{"formula": "Zn2Sn2AsP3", "sg": "C2", "case": "at 300 K", "xc": "ML-r2SCAN", "lattice thermal conductivity κl in the absence of isotopic disorder [W/(m·K)]": 28.9}
{"formula": "K2Mg2O3", "sg": "P43212, no. 96", "case": "calculated at 300 K", "xc": "ML-r2SCAN", "lattice thermal conductivity κl in the absence of isotopic disorder [W/(m·K)]": 3.5}
{"formula": "CaY2F8", "sg": "P4/mmm, no. 123", "case": "calculated at 300 K", "xc": "ML-r2SCAN", "lattice thermal conductivity κl in the absence of isotopic disorder [W/(m·K)]": 3.9}
{"formula": "Ca2CuGaO5", "sg": "Ima2, no. 46", "case": "calculated at 300 K", "xc": "ML-r2SCAN", "lattice thermal conductivity κl in the absence of isotopic disorder [W/(m·K)]": 4.0}
{"formula": "lanthana", "sg": "P-3m1, no. 164", "case": "calculated at 300 K", "xc": "ML-r2SCAN", "lattice thermal conductivity κl in the absence of isotopic disorder [W/(m·K)]": 4.1}
{"formula": "Rb8Sn3PbS12", "sg": "P3m1, no. 156", "case": "temperature: 300", "xc": "ML-r2SCAN", "mean κ_lat at 300 K with no phonon–isotope scattering (r2SCAN phonon BTE) [W/(m·K)]": 0.38}
{"formula": "BaCd2Sb2", "sg": "Pnma, no. 62", "case": "temperature: 300", "xc": "ML-r2SCAN+rVV10", "mean κ_lat at 300 K with no phonon–isotope scattering (r2SCAN phonon BTE) [W/(m·K)]": 0.69}
{"formula": "BaPbYInTe4", "sg": "C2/c, no. 15", "case": "temperature: 300", "xc": "ML-r2SCAN", "mean κ_lat at 300 K with no phonon–isotope scattering (r2SCAN phonon BTE) [W/(m·K)]": 0.67}
{"formula": "InAl2N3", "sg": "P63mc, no. 186", "case": "temperature: 300", "xc": "ML-r2SCAN", "mean κ_lat at 300 K with no phonon–isotope scattering (r2SCAN phonon BTE) [W/(m·K)]": 88}
{"formula": "Ba3Sb2O8", "sg": "R-3m, no. 166", "case": "calculated at 300 K", "xc": "ML-r2SCAN", "lattice thermal conductivity κl in the absence of isotopic disorder [W/(m·K)]": 0.93}
{"formula": "Sr3FeCrO6", "sg": "C2/c, no. 15", "case": "calculated at 300 K", "xc": "ML-r2SCAN+U", "lattice thermal conductivity κl in the absence of isotopic disorder [W/(m·K)]": 5.2}
{"formula": "Sr(SCN)2", "sg": "C2/c", "case": "at 300 K", "xc": "ML-r2SCAN", "lattice thermal conductivity κl in the absence of isotopic disorder [W/(m·K)]": 1.24}
{"formula": "RbYbO2", "sg": "R-3m", "case": "at 300 K", "xc": "ML-r2SCAN", "lattice thermal conductivity κl in the absence of isotopic disorder [W/(m·K)]": 9.6}
{"formula": "Sn2SeO", "sg": "P21/m, no. 11", "case": "calculated at 300 K", "xc": "ML-r2SCAN+rVV10", "lattice thermal conductivity κl in the absence of isotopic disorder [W/(m·K)]": 2.18}
{"formula": "KNbGaSnSbO9", "sg": "P42nm, no. 102", "case": "temperature: 300", "xc": "ML-r2SCAN", "mean κ_lat at 300 K with no phonon–isotope scattering (r2SCAN phonon BTE) [W/(m·K)]": 5.3}
{"formula": "CsCu3TiSe4", "sg": "P21/m", "xc": "ML-r2SCAN+rVV10", "mean κ_lat at 300 K with no phonon–isotope scattering (r2SCAN phonon BTE) [W/(m·K)]": 0.75}
{"formula": "La2ZnP2O", "sg": "C2/m", "case": "at 300 K", "xc": "ML-r2SCAN", "lattice thermal conductivity κl in the absence of isotopic disorder [W/(m·K)]": 4.3}
{"formula": "thallium indium disulfide", "sg": "I4/mcm, no. 140", "xc": "ML-r2SCAN+rVV10", "mean κ_lat at 300 K with no phonon–isotope scattering (r2SCAN phonon BTE) [W/(m·K)]": 0.96}
{"formula": "MnInTeI", "sg": "R3m, no. 160", "case": "temperature: 300", "xc": "ML-r2SCAN+rVV10", "mean κ_lat at 300 K with no phonon–isotope scattering (r2SCAN phonon BTE) [W/(m·K)]": 1.13}
{"formula": "Na8Ce3UCu8Se16", "sg": "C2/m", "case": "at 300 K", "xc": "ML-r2SCAN", "lattice thermal conductivity κl in the absence of isotopic disorder [W/(m·K)]": 0.97}
{"formula": "AgLiAl2Te4", "sg": "I-42m, no. 121", "case": "calculated at 300 K", "xc": "ML-r2SCAN+rVV10", "lattice thermal conductivity κl in the absence of isotopic disorder [W/(m·K)]": 3.3}
{"formula": "Sr3Sn2S7", "sg": "R-3m, no. 166", "case": "calculated at 300 K", "xc": "ML-r2SCAN", "lattice thermal conductivity κl in the absence of isotopic disorder [W/(m·K)]": 2.23}
{"formula": "LiBe4AlInAs5", "sg": "P-1, no. 2", "case": "temperature: 300", "xc": "ML-r2SCAN", "mean κ_lat at 300 K with no phonon–isotope scattering (r2SCAN phonon BTE) [W/(m·K)]": 6.0}
{"formula": "Al2GeO5", "sg": "Pnma", "case": "at 300 K", "xc": "ML-r2SCAN", "lattice thermal conductivity κl in the absence of isotopic disorder [W/(m·K)]": 15.3}